## Ni2YWO6 (C2/m)
ML-r²SCAN+U shifted to the HSE06 gap results
photon energy hν at the 1 per micron onset of direct absorption: 2.1 eV

## SrCaS2 (P4/nmm)
ML-r²SCAN+rVV10 shifted to the HSE06 gap results
photon energy hν at the 1 per micron onset of direct absorption: 3.9 eV